Properties predicted by machine learning for real and hypothetical materials (not simulated directly).

ML-r2SCAN with HSE06 band edges predicts that interstitial H in Li4Ca2MgSi2N6 (C2/m) (in the growth that favours it most) (remark: further charges may be stable) has a ΔH_f (E_F = E_VBM + E_g/2) of 1.44 eV.
ML-RPBE predicts that the (201) face of Y3Si2 (No. 127) has an energy of nitrogen adsorption with the revised Perdew–Burke–Ernzerhof (RPBE) functional of -2.15 eV.
ML-r2SCAN+D3 predicts that amorphous Ge–Sb–Se–S (21 at.% Ge, 10 at.% Sb, 31 at.% Se and 38 at.% S) (remark: a learned potential made the glass) has a form. energy of -0.20 eV/atom.
ML-DFT-r2SCAN gives the (210) surface of Be24MoW7N32 (Pnma) (from the bulk band edges) an ionization potential (IP) of 5.98 eV.
ML-r2SCAN+U predicts that K2CeMnO4 (No. 10) has a compression modulus of 82 GPa.
ML-HSE06 with spin–orbit coupling gives AlP0.0625Sb0.9375/GaSb on InP(001) (remark: this method failed a lab check) a VBO (AlP0.0625Sb0.9375 − GaSb) of -0.52 eV.
ML-r2SCAN+U gives Co4Cu5Si12Ni5B12 (No. 12) a modulus of elasticity in shear of 104 GPa.
ML-DFT-r2SCAN predicts that Pd7CdS2 (No. 139) has a modulus of elasticity in shear of 36.8 GPa.
ML-r2SCAN+rVV10 with HSE06 band edges gives P-3m1 Ag2F(10-10) on Cmc21 BaZnF4(110), fit 3 (remark: this method failed a lab check) an electron injection barrier of 3.40 eV.
ML-DFT-HSE06 predicts that amorphous As52Y34Ta14 oxynitride with 38% N (remark: a learned potential made the glass) has a predicted electronic band gap taking tail states into account of 3.46 eV.
ML-r2SCAN on a learned potential's paths gives migration of the Ba interstitial in BaLu2Se4 (No. 62) (ion charge: 2, path: the easiest) an activation barrier for hopping of 1.06 eV.
ML-DFT-r2SCAN gives the YTe/α-Ga2O3(0001) interface a specific interfacial energy of -3.55 J/m^2.